Surrogate-model predictions

- tungstenite (tungsten disulfide) in P6_3/mmc, complex formed by the manganese interstitial and sulfur-site chlorine: surrogate DFT-HSE06 complex binding energy for Cl_S× + Mn_i× ⇌ (Cl_S-Mn_i)× (positive if bound) 0.58 eV
- indium phosphide, complex formed by the sodium interstitial and a phosphorus vacancy defect: estimated DFT-HSE06 (remark: shallow levels aren't counted) (0/+2) CTL above the VBM 0.8 eV
- c-boron nitride, complex formed by boron-site lithium and boron-site hafnium: ML-DFT-HSE06 (remark: shallow levels aren't counted) (-1/0) CTL above the VBM 1.35 eV
- tetragonal zirconia, tantalum diffusing interstitially, charge state +3: surrogate DFT-r2SCAN migration barrier 1.89 eV
- rutile germanium dioxide in P4_2/mnm, complex formed by the potassium interstitial and oxygen-site carbon: ML-predicted DFT-HSE06 (remark: shallow levels aren't counted) (+5/+7) CTL above the VBM 0.48 eV
- ruthenium, vacancy-mediated cadmium diffusion on the ruthenium sublattice: ML-estimated DFT-r2SCAN migration barrier 2.45 eV
- aluminum nitride, complex formed by a nitrogen interstitial and aluminum-site tantalum: ML-predicted DFT-HSE06 complex binding energy for Ta_Al•• + N_i• ⇌ (Ta_Al-N_i)••• (positive if bound) -1.34 eV
- HfO2 in Pca21, N on O's site next to a vacancy of Hf: ML-estimated DFT-HSE06 complex binding energy for N_O′ + Vac_Hf′′ ⇌ (N_O-Vac_Hf)′′′ (positive if bound) 1.45 eV
- wurtzite GaN in P63mc, F on N's site next to interstitial K: surrogate DFT-HSE06 complex binding energy for F_N•• + K_i• ⇌ (F_N-K_i)••• (positive if bound) -0.91 eV
- monoclinic HZO in Pc, complex formed by zirconium-site yttrium and oxygen-site nitrogen, ordered arrangement of the alloy atoms: ML-predicted DFT-HSE06 complex binding energy for neutral defects (positive if bound) 1.52 eV
- alpha-quartz SiO2 in P3221, As on Si's site next to interstitial Li: surrogate DFT-HSE06 complex binding energy for neutral defects (positive if bound) 4.89 eV
- 2H-molybdenum disulfide in P6_3/mmc, complex formed by molybdenum-site antimony and sulfur-site oxygen: ML-predicted DFT-HSE06 complex binding energy for Fermi energy at the valence band edge (positive if bound) 0.22 eV
- θ-alumina in C2/m, complex formed by aluminum-site manganese and aluminum-site hafnium: ML-estimated DFT-HSE06 complex binding energy for neutral defects (positive if bound) 3.22 eV
- aluminum arsenide, arsenic divacancy: ML-predicted DFT-HSE06 complex binding energy for Vac_As′ + Vac_As• ⇌ (Vac_As-Vac_As)× (positive if bound) 1.15 eV
- zinc-blende GaAs in F-43m, Al on Ga's site next to Ga on As's site: estimated DFT-HSE06 (remark: shallow levels aren't counted) (0/+1) CTL above the VBM 0.15 eV
- 2H-tungsten diselenide in P6_3/mmc, complex formed by tungsten-site zinc and selenium-site phosphorus: estimated DFT-HSE06 (remark: shallow levels aren't counted) (-1/0) CTL above the VBM 0.29 eV